Estimated by a model fitted to DFT

We ran ML-predicted HSE06 on substitutional La on the Si sublattice beside substitutional I on the N sublattice in β-Si3N4 and found that its binding energy with pair and constituents neutral is 3.63 eV.
We ran estimated HSE06 on the C_N-Na_i complex in wurtzite GaN (P63mc) and found that its defect-pair binding energy for C_N(0) + Na_i(+1) → C_N–Na_i(+1) is 0.2 eV.
When a complex of a Sb_Hf substitution and a Li interstitial in HfZrO4 (Pc) (an ordered alloy) is calculated with ML-predicted HSE06, the binding energy (attraction positive) for Sb_Hf(-1) + Li_i(+1) → Sb_Hf–Li_i(0) is 0.39 eV.
When the P_In-O_i pair in bixbyite In2O3 is calculated with ML-HSE06, the fixed-charge binding energy for P_In(+2) + O_i(0) → P_In–O_i(+2) is 0.93 eV.
We ran ML-predicted HSE06 on N at a site normally held by O directly beside substitutional Si on the La site in hexagonal La2O3 and found that its binding energy in the neutral charge state is 3.03 eV.
When a Ga_Sb substitution paired with La at a Ga site in zinc-blende GaSb is calculated with ML-estimated HSE06, the reaction energy gain for Ga_Sb(-1) + La_Ga(0) → Ga_Sb–La_Ga(-1) is 0.4 eV.
We ran ML-estimated HSE06 on Zr occupying one Al site as a nearest neighbour of As occupying one N site in wurtzite AlN (P63mc) and found that its binding energy (positive if they attract) (As_N(0) + Zr_Al(0) → As_N–Zr_Al(0)) is 0.41 eV.
We ran ML-HSE06 on Ag occupying one Zn site immediately neighbouring a single Nb atom replacing Zn in crystalline InGaZnO4, with Ga and Zn ordered in rows and found that its binding energy (positive if they attract) (Ag_Zn(-1) + Nb_Zn(+2) → Ag_Zn–Nb_Zn(+1)) is 0.82 eV.